# Learned estimates of DFT results for real and hypothetical materials

Formula & Method & n-SBH [eV] \\
\hline
In(101) deposited on rutile-type GeO$_2$(110) & ML-r2SCAN+rVV10 with HSE06 band edges & 0.4 \\